ML estimates (not first-principles results).

| crystal | space group | system | functional | remark | result |
|---|---|---|---|---|---|
| Ca3Ga2Sn2SiO12 | I41/acd | - | ML-r2SCAN meta-GGA | - | hole effective mass 6.9 m_0 |
| monoclinic ZrGa2GeO6 | C2/c | - | ML-HSE06 hybrid DFT | - | estimated energy gap 3.99 eV |
| YGa2 on InGaAs2(001) | - | - | ML-r2SCAN meta-GGA | - | specific interfacial energy 0.07 J m⁻² |
| tetragonal La2TaPt3Si4(310) surface | P-4m2 | - | an ML model of the study of adsorption in HSE06+D4 (starting from r2SCAN's structures) | - | energy change on hydrogen adsorption using the HSE06 hybrid functional with Grimme's D4 dispersion -0.91 eV |
| WMoO6 | Amm2 | I on O's site | ML-HSE06 hybrid DFT | further charges may be stable | donor level (+1/0) above E_v 2.50 eV |
| BaZnNI | Pbca | - | ML-r2SCAN+rVV10 | - | bulk modulus 39.5 GPa |
| monoclinic Ba3NaNb5O16 | P2_1/c | - | ML-r2SCAN meta-GGA | - | ion-clamped dielectric constant (r²SCAN) 4.76 |
| CaF2-type NiSi2(110)/zircon-type HfSiO4(101) Schottky contact | - | - | ML-r2SCAN+rVV10 with HSE06 band edges | this method failed a lab check | Schottky barrier Φ_n 4.33 eV |
| triclinic Ca2P2Se3S3 | P1 | - | ML-HSE06 hybrid DFT | - | estimated energy gap 3.09 eV |
| body-centered cubic Na(110) grown on orthorhombic SiS2(010) | - | - | ML-r2SCAN+rVV10 | this method failed a lab check | W_sep 0.27 J m⁻² |
| rhombohedral ordered Ga0.5Al0.5F3 | R-3 | Ge-on-Ga substitution (GeGa) | ML-r2SCAN with HSE06 band edges | further charges may be stable | donor level (+1/0) above E_v 6.68 eV |
| AlSiTaBiOx glass (Al:Si:Ta:Bi = 46:28:23:3) | - | - | ML-r2SCAN meta-GGA | a learned potential made the glass | dielectric constant κ (static) 8.3 |
| MnFeIn2 | Pmmm | (013) surface | ML-r2SCAN meta-GGA | - | γ_surf 0.93 J m⁻² |
| monoclinic Na3FeSiO4(SnO3) | P2_1/m | - | ML-HSE06 hybrid DFT | - | estimated energy gap 3.78 eV |
| Pa-3 PdSb2(110) on P63cm YInO3(10-10) | - | - | ML-r2SCAN+rVV10 with HSE06 band edges | this method failed a lab check | Schottky barrier Φ_n 0.62 eV |
| orthorhombic MgGeN2 | Pna2_1 | N vacancy (VN) | ML-HSE06 hybrid DFT | further charges may be stable | donor level (+1/0) above E_v 2.83 eV |